Estimated by a model fitted to DFT

compound; space group; system; theory; remark; result
Cu2O; Pn-3m; Al on Cu's site next to a vacancy of O; surrogate HSE; shallow levels aren't counted; double donor level (+/2+) below Ec 1.28 eV
theta-Al2O3; -; complex formed by Na at an interstitial site and Cl at an interstitial site; estimated HSE; shallow levels aren't counted; donor level (0/+) above Ev 3.35 eV
Si; -; complex formed by Mn at an interstitial site and a S substitutional; ML-HSE; -; Eb for S_Si⁰ + Mn_i⁰ ⇌ (S_Si-Mn_i)⁰ (> 0 is attractive) 1.5 eV
α-SnO; P4/nmm; complex formed by Zn replacing Sn and Fe replacing Sn; surrogate HSE; -; Eb for Fe_Sn⁰ + Zn_Sn⁻ ⇌ (Fe_Sn-Zn_Sn)⁻ (> 0 is attractive) 0.46 eV
MgO; -; complex formed by vanadium at an interstitial site and Sc replacing Mg; estimated HSE; shallow levels aren't counted; transition level (3+/4+) above Ev 1.76 eV
Ge; Fd-3m; Ni migration by the vacancy mechanism, diamond-cubic, on Ge's site, paired with a vacancy of Ge, charge +1; surrogate r²SCAN; -; migration barrier 0.86 eV
SiC; F-43m; Ta_i migration, 3C, neutral; surrogate r²SCAN; -; migration barrier 1.83 eV
ZnSe; -; complex formed by Cu replacing Zn and C replacing Se; ML-estimated HSE; -; Eb for C_Se⁰ + Cu_Zn⁻ ⇌ (C_Se-Cu_Zn)⁻ (> 0 is attractive) 0.45 eV
ZnS; F-43m; Hf_i migration, zinc-blende, +4 charge state; ML-estimated r²SCAN; -; migration barrier 1.77 eV
bixbyite In2O3; Ia-3; complex formed by Fe at an interstitial site and Zn replacing In; estimated HSE; -; Eb for Zn_In⁰ + Fe_i³⁺ ⇌ (Zn_In-Fe_i)³⁺ (> 0 is attractive) 1.39 eV
low quartz (SiO2); -; complex formed by an O-site vacancy and Zn replacing Si; estimated HSE; shallow levels aren't counted; double donor level (+/2+) above Ev 0.19 eV
hexagonal La2O3; -; complex formed by W replacing La and Fe replacing La; estimated HSE; -; Eb for Fe_La⁰ + W_La²⁺ ⇌ (Fe_La-W_La)²⁺ (> 0 is attractive) 0.8 eV